formula, space group, case, functional, remark, result
KUO3, Pnma, -, ML-r²SCAN+U, -, phonon free energy F_ph(200 K) 30.3 meV/atom
AlSe2, "C2/m, No. 12", -, ML-r²SCAN+rVV10 and r²SCAN, -, electron polaron mass 0.403 m_e
Ba2Y2O5, C2/m, "N on O's site, in the growth that favours it most", ML-r²SCAN with HSE06 band edges, further charges may be stable, formation energy in the +1 charge state with the Fermi level at the valence band maximum 0.87 eV
Tl2Pb(BO3)2, "R-3m, No. 166", -, ML-r²SCAN+rVV10 shifted to the HSE06 gap, -, long-wavelength index of refraction 2.11